These calculated values have been blurred a little, so none is exact.

For a system consisting of the O_P–V_Ga center in cubic gallium monophosphide (remark: v_Ga can rearrange into a lower defect), the approximate HSE binding energy of the complex (energy released on pairing) for neutral pair from neutral constituents is 2.42 eV.
If you need the binding energy of the complex (energy released on pairing) for EF at midgap for the Sb_Si–O_i center in diamond cubic elemental silicon (Fd-3m, #227), approximate HSE gives -0.2 eV.
Within approximate r²SCAN, the E_mig for 3D diffusion for Cl migration by the interstitial mechanism in ZnSe (F-43m, zinc-blende, charge +1) comes to 1.27 eV.
Our approximate HSE estimate of the (1+/0) defect level above the top of the valence band for a vacancy of Al next to interstitial H in zinc-blende AlAs (F-43m) (remark: v_Al–H_i can rearrange into a lower defect) is about -0.1 eV.
As for the La_Ca–Y_Ca center in CaF2 (calcium difluoride) (Fm-3m, #225), the (2+/1+) defect level above the top of the valence band with approximate r²SCAN comes out at about 6.2 eV.
Result for the C_N–Hf_Si center in beta-trisilicon tetranitride, approximate HSE level, binding energy of the complex (energy released on pairing) for neutral pair from neutral constituents: about -0.49 eV.
What does approximate r²SCAN give for the partitioning energy (bulk Si minus bulk Si0.75Ge0.25) of Te in place of Ge or Si at the interface of Si on Si0.75Ge0.25(001) (1.66×10¹⁴ per cm²) (remark: the alloy is an ordered stand-in)? -0.21 eV.
The approximate r²SCAN number for the 3D migration energy Em (upper bound) of interstitial Si (Si_i) diffusion in ordered crystalline indium gallium zinc oxide (net charge +4) (remark: In r2SCAN a form with the displaced host atom further from the guest, or the host further rearranged, lies up to 0.4 eV below the lowest compact form) is 2.78 eV.
Approximate r2SCAN (VASP, relaxed) impurity segregation energy from the bulk for silicon contacted by amorphous Ti0.50Si0.50 (sample 14) with Al in place of Si at site 1 of plane 2 (4 neighboring Si atoms): about -0.75 eV.
Turning to Pb in place of Ge or Si at the interface of Si0.75Ge0.25 on Si(001) (1.69×10¹⁴ per cm²) (remark: the alloy is an ordered stand-in), the approximate HSE impurity energy in bulk Si0.75Ge0.25 relative to bulk silicon amounts to about 0.09 eV.
The value we adopt for the approximate HSE binding energy of the complex (energy released on pairing) for neutral pair from neutral constituents of the Ge_C–V_C center in cubic diamond (carbon) is 5.52 eV.
